Estimates from a network trained on simulations for materials that may not exist

Compound; Space group; Case; Method; Remark; Result
PtTeSe homobilayer; -; -; ML-r2SCAN+rVV10; this method failed a lab check; work of separation 0.387 J/m^2
tin (Sn); I4_1/amd, No. 141; dilute Zr impurity; ML-r2SCAN meta-GGA; -; solution energy relative to the elemental solute 0.24 eV
Zn6SiSn2Te12; P2_1, No. 4; -; ML-evGW0; -; estimated energy band gap 1.52 eV
BaGaSnH; P3m1, No. 156; substitutional La on the Ba site; ML-HSE06 hybrid DFT; further charges may be stable; transition level ε(0/+) measured from the VBM 0.80 eV
interface of Ba0.5Sr0.5HfO3 with LaGa0.25Sc0.75O3, coherently strained to (001)-oriented Y0.5Bi0.5Sc0.25Lu0.75O3; -; -; an ML model of a dielectric-dependent hybrid with spin–orbit coupling; this method failed a lab check; conduction band lineup (second layer measured from the first layer) 0.78 eV
interface of InP with In0.125Al0.6875Ga0.1875As0.625Sb0.375, coherently strained to (001)-oriented InP; -; -; ML-HSE06 with spin–orbit coupling; this method failed a lab check; conduction band lineup (second layer measured from the first layer) 0.68 eV
molybdenum dioxide (MoO2); R3m, No. 160; Mo-site vacancy; ML-HSE06 hybrid DFT; further charges may be stable; transition level ε(-/0) measured from the VBM 0.45 eV
Fm-3m MgSe(100) on R-3m NaScO2(10-14); -; -; ML-r2SCAN+rVV10 with HSE06 band edges; -; valence band lineup (film measured from the substrate) 1.88 eV
Na4Sc3Mn3H2O18; C222_1, No. 20; -; ML-r2SCAN meta-GGA; -; formation energy from the elements -2.16 eV per atom
Sr6Au2In; Pmma, No. 51; (001) slab; ML-r2SCAN meta-GGA; -; WF 2.64 eV
Sc2GaN3; C2/c, No. 15; neutral N-site vacancy, N-rich limit; ML-r2SCAN meta-GGA; -; formation enthalpy 2.75 eV
Co2MnO6; Cmce, No. 64; -; ML-r2SCAN+U+rVV10; -; me* 2.45 m_e